# Estimates from a network trained on simulations for possibly hypothetical materials (not calculations)

Calculations on a fluorine atom occupying a sulfur lattice site (F<sub>S</sub>) in BaS<sub>3</sub> [No. 113] with ML-DD-RSH-CAM (remark: further charges may be stable) yield a (+1/0) thermodynamic transition level above the valence band edge of 0.53 eV.